Estimated by a model fitted to DFT

| compound | functional | remark | result |
|---|---|---|---|
| P-6m2 MoP(0001) on P42/nmc Nb4O5(101) | ML-estimated r2SCAN+rVV10 | - | interface separation energy 3.3 J/m2 |
| Cmcm CaAg(001) on P63mc PbI2(0001) | ML-estimated r2SCAN+rVV10 | this method failed a lab check: work of separation | interface separation energy 0.72 J/m2 |
| Pmmn Ag3Sn(021) on Fm-3m Cu(100) | ML-estimated r2SCAN+rVV10 | - | interface separation energy 2.35 J/m2 |
| film of Ti₃InN(110) (Pm3̄m) on AlGaAs₂(100) (P4̄m2) [zincblende (110)] | ML-estimated r2SCAN+rVV10 | this method failed a lab check: work of separation | interface separation energy 2.89 J/m2 |
| film of SrAg₅(112̄1) (P6/mmm) on BiGaO₃(100) (Pcca) | ML-estimated r2SCAN+rVV10 | this method failed a lab check: work of separation | interface separation energy 1.2 J/m2 |
| film of Ho₂O₂Se(0001) (P3̄m1) on CaZnF₄(112) (I4₁/a) | ML-estimated r2SCAN+rVV10 | - | interface separation energy 1.37 J/m2 |
| film of Ti₃B₄(001) (Immm) on YCu₅(101̄0) (P6/mmm) | ML-estimated r2SCAN+rVV10 | - | interface separation energy 3.33 J/m2 |
| ruthenium diboride (110) with a niobium(110) overlayer | ML-estimated r2SCAN+rVV10 | this method has passed no lab check, and failed one on pairs that react | work of interfacial separation per unit area 4.98 J/m2 |
| film of KDyS₂(0001) (R3̄m) on strontium nitride bromide (0001) (R3̄m) | ML-estimated r2SCAN+rVV10 | - | interface separation energy 0.29 J/m2 |
| film of LaGa₂(101̄1) (P6/mmm) on Ge₄As₂Te₇(0001) (R3̄m) | ML-estimated r2SCAN+rVV10 | this method failed a lab check: work of separation | interface separation energy 0.9 J/m2 |
| SrO-terminated strontium titanate (001) with a hafnium(0001) overlayer | ML-estimated r2SCAN+rVV10 | this method failed a lab check: a work of adhesion's change between two substrates | work of interfacial separation per unit area 1.53 J/m2 |
| Pmmn RuB2(110) on P63mc CuI(10-10) | ML-estimated r2SCAN+rVV10 | this method failed a lab check: work of separation | interface separation energy 1.01 J/m2 |
| film of cesium auride (100) (Pm3̄m) on barium magnesium tungstate (100) (Fm3̄m) | ML-estimated r2SCAN+rVV10 | - | interface separation energy 1.13 J/m2 |
| P-3m1 Er2O2Se(01-11) on F-43m BeSe(110) | ML-estimated r2SCAN+rVV10 | - | interface separation energy 0.77 J/m2 |
| film of dimolybdenum nitride (101) (I4₁/amd) on tin diselenide (0001) (P3̄m1) | ML-estimated r2SCAN+rVV10 | this method failed a lab check: work of separation | interface separation energy 3.08 J/m2 |
| film of KInTe₂(211) (I4/mcm) on zinc metavanadate (001) (C2/m) | ML-estimated r2SCAN+rVV10 | - | interface separation energy 0.41 J/m2 |
| Fm-3m TaN(100) on Pnma TiB(001) | ML-estimated r2SCAN+rVV10 | - | interface separation energy 5.5 J/m2 |
| film of tin(100) (I4₁/amd) on KLaO₂(0001) (R3̄m) | ML-estimated r2SCAN+rVV10 | this method failed a lab check: work of separation | interface separation energy 0.3 J/m2 |
| film of ZrRh₃(110) (Pm3̄m) on Cu₃Au(100) (Pm3̄m) | ML-estimated r2SCAN+rVV10 | - | interface separation energy 3.63 J/m2 |
| film of bismuth(011̄2) (R3̄m) on GeAsSe(001) (Pnna) | ML-estimated r2SCAN+rVV10 | this method failed a lab check: work of separation | interface separation energy 0.27 J/m2 |
| I4/mmm TiAl3(001) on Pm-3m Cu3Au(111) | ML-estimated r2SCAN+rVV10 | - | interface separation energy 3.25 J/m2 |
| film of chromium(110) (Im3̄m) on tungsten(100) (Pm3̄n) | ML-estimated r2SCAN+rVV10 | - | interface separation energy 4.99 J/m2 |
| film of Co₂FeAl(111) (Fm3̄m) on zinc sulfide (111)A (F4̄3m) | ML-estimated r2SCAN+rVV10 | this method failed a lab check: work of separation | interface separation energy 2.34 J/m2 |
| film of rubidium auride oxide (110) (Pm3̄m) on lanthanum ferrite (100) (Pnma) | ML-estimated r2SCAN+rVV10 | - | interface separation energy 0.88 J/m2 |
| film of zirconium(0001) (P6₃/mmc) on niobium ditelluride (201̄) (C2/m) | ML-estimated r2SCAN+rVV10 | - | interface separation energy 2.11 J/m2 |
| film of rhodium(110) (Fm3̄m) on copper aluminum diselenide (101) (I4̄2d) | ML-estimated r2SCAN+rVV10 | this method failed a lab check: work of separation | interface separation energy 2.34 J/m2 |
| Pm-3m KMgF3(100) on C2/m Ga4GeO8(20-1) | ML-estimated r2SCAN+rVV10 | - | interface separation energy 0.37 J/m2 |
| film of Ir₃Si(001) (I4/mcm) on silver subfluoride (101̄0) (P3̄m1) | ML-estimated r2SCAN+rVV10 | - | interface separation energy 2.07 J/m2 |
| film of platinum(111) (Fm3̄m) on carbon(100) (Fd3̄m) | ML-estimated r2SCAN+rVV10 | this method failed a lab check: work of separation | interface separation energy 4.42 J/m2 |
| film of aluminum(110) (Fm3̄m) on Zr₃O(101̄1) (R3̄c) | ML-estimated r2SCAN+rVV10 | - | interface separation energy 3.11 J/m2 |
| film of triiron aluminide (111) (Fm3̄m) on Pt₂Ge₃(100) (Pnma) | ML-estimated r2SCAN+rVV10 | - | interface separation energy 3.8 J/m2 |
| film of zirconium digermanide (010) (Cmcm) on NdZn(100) (Pm3̄m) | ML-estimated r2SCAN+rVV10 | - | interface separation energy 3.32 J/m2 |